ML-r2SCAN+U gives MnSb2F8 (C2/m) a mean electron mass of 1.23 electron masses.
ML-r2SCAN gives MgTm2RuO6 (P21/c) a mean electron mass of 7.8 electron masses.
ML-r2SCAN+U gives MnRb2SeO4 (Cmc2_1) a mean electron mass of 1.43 electron masses.
ML-r2SCAN+rVV10 gives CoCr2Tm2Se3S4 (Cm) a mean electron mass of 2.9 electron masses.
ML-r2SCAN gives CrRaO4 (Cmcm) a mean electron mass of 3.2 electron masses.
ML-r2SCAN gives InCoN2 (Pmc21) a mean electron mass of 0.81 electron masses.
ML-r2SCAN+rVV10 predicts that In5AgS8 (P-42m) has a mean electron mass of 0.209 electron masses.
ML-r2SCAN+U+rVV10 predicts that CoMg3Br8 (R-3m) has a mean electron mass of 20.9 electron masses.
ML-r2SCAN+rVV10 predicts that Si3H12BN (P21/c) has a mean electron mass of 1.31 electron masses.
ML-r2SCAN gives ordered K1.5Na0.25Li0.25BeF4 (P-3m1) a mean electron mass of 0.61 electron masses.
ML-r2SCAN predicts that Hg3Ag2S4 (Pbca) has a mean electron mass of 0.187 electron masses.
ML-r2SCAN+U predicts that VCuO4 (P-42m) has a mean electron mass of 2.46 electron masses.
ML-r2SCAN gives K3GeF7 (Cm) a mean electron mass of 0.69 electron masses.
ML-r2SCAN+rVV10 gives C9H15GdO12 (Cc) a mean electron mass of 10.3 electron masses.
ML-r2SCAN+U gives K3NiPd3O8 (C2/m) a mean electron mass of 3.1 electron masses.
ML-r2SCAN gives Li2CuVSe2S2 (P2) a mean electron mass of 3.7 electron masses.
ML-r2SCAN gives HfHo2Sb12Te9Se14 (C2) a mean electron mass of 0.31 electron masses.
ML-r2SCAN gives ZnGd2SiO6 (P2_1/c) a mean electron mass of 3.0 electron masses.
ML-r2SCAN predicts that Sr3AgOsO6 (P21/c) has a mean electron mass of 4.9 electron masses.
ML-r2SCAN predicts that Cu11MnSiO4(PO4)3 (Pm) has a mean electron mass of 1.43 electron masses.
ML-r2SCAN predicts that NbSnYO6 (P2_1/c) has a mean electron mass of 1.71 electron masses.
ML-r2SCAN+rVV10 predicts that NaTaB2O6 (R-3) has a mean electron mass of 1.67 electron masses.
ML-r2SCAN+U gives SnV2O10Lu2 (Fdd2) a mean electron mass of 3.6 electron masses.
ML-r2SCAN+rVV10 predicts that BiRbK2Cl6 (P2_1/c) has a mean electron mass of 2.00 electron masses.